Approximate values: calculated results with some random noise added.

Estimated average segregation energy per defect for the Ru (21-30) GB with C_i at site 1 in a 2× cell (approximate r2SCAN): -1.53 eV.
In approximate r²SCAN (Ansatz, on a learned potential's structure, mesh ang: 32), the average segregation energy per defect associated with the Ru (11-22) grain boundary with O at interstitial site 1 is about -0.3 eV.
Density functional theory with approximate r2SCAN puts the average segregation energy per defect for a Cu Σ3(112) grain boundary with a vacancy at the loose site (2-fold supercell) at -0.06 eV.
Modelling a Σ5(210) grain boundary in Co with C in hole 1 and P for its tight atom, in a 2-fold cell with approximate LDA (VASP), one finds that the average segregation energy per defect is about -0.6 eV.
As for a Σ3(112) boundary in rhodium containing an interstitial oxygen impurity at site 2, the average segregation energy per defect with approximate r²SCAN (Ansatz, on a learned potential's structure, mesh ang: 32) comes out at -0.6 eV.
The average segregation energy per defect for a Σ3(111) boundary in tungsten containing an interstitial hydrogen impurity at site 1, according to approximate HSE06 (Ansatz, on a learned potential's structure, coarse mesh), is about -0.8 eV.
Modelling the Ru (10-11) GB co-doped with C (interstitial position 1) and S (large-volume substitutional position) with approximate r²SCAN (Ansatz, relaxing), one finds that the average segregation energy per defect is -1.03 eV.
